Estimates for ideal, clean interfaces

| formula | method | remark | work of separation [J/m²] |
|---|---|---|---|
| P2₁/c Co₂Al₉(001)/Fm3̄m K₂S(111) junction | ML-r2SCAN+rVV10 | this method failed a lab check: work of separation | 0.5 |
| P4₂/mnm IrO₂(100)/R3̄c LaAlO₃(112̄0) junction | ML-r2SCAN+rVV10 | this method failed a lab check: work of separation | 3.2 |
| Pnnm CuSe2(101) on I-4 ZnAl2Te4(100) | ML-r2SCAN+rVV10 | this method failed a lab check: work of separation | 0.2 |
| CuAu(101) deposited on NiSi₂(111) | ML-r2SCAN+rVV10 | this method has passed no lab check, and failed one on pairs that react | 2.6 |
| Pm-3m Ni3Si(110) on Fm-3m Fe3Si(111) | ML-r2SCAN+rVV10 | - | 5.3 |
| R3̄m NaN₃(011̄2)/P4₂/nmc HfO₂(001) junction | ML-r2SCAN+rVV10 | - | 0.7 |
| I4/mcm Ni2B(211) on P63/mmc Ru(0001) | ML-r2SCAN+rVV10 | - | 4.8 |
| P4/mmm BaNb₄O₆(001)/F4̄3m ZnTe(110) junction | ML-r2SCAN+rVV10 | this method failed a lab check: work of separation | 0.6 |
| R3̄c Ga₂O₃(011̄2)/Fd3̄m Gd₂Ti₂O₇(100) junction | ML-r2SCAN+rVV10 | - | 1.5 |
| Cmcm BaPd(111)/P6̄m2 LiPd(101̄1) junction | ML-r2SCAN+rVV10 | - | 1.5 |
| Cmcm HfSi₂(010)/Fm3̄m GeTe(100) junction | ML-r2SCAN+rVV10 | this method failed a lab check: work of separation | 1.9 |
| Pmn2₁ Ag₃AsS₄(010)/I4₁/a CaWO₄(112) junction | ML-r2SCAN+rVV10 | - | 0.5 |
| P4/mmm TiAl(001)/R3̄m PtCoO₂(112̄0) junction | ML-r2SCAN+rVV10 | - | 4.9 |
| I4/mmm TiAl₃(112)/Pm3̄m TbHg(100) junction | ML-r2SCAN+rVV10 | - | 2.7 |
| Pm-3m YMg(110) on Pnma NaMgF3(010) | ML-r2SCAN+rVV10 | this method failed a lab check: work of separation | 0.9 |
| Cmcm ZrSi(001) on R-3 BiI3(0001) | ML-r2SCAN+rVV10 | this method failed a lab check: work of separation | 0.8 |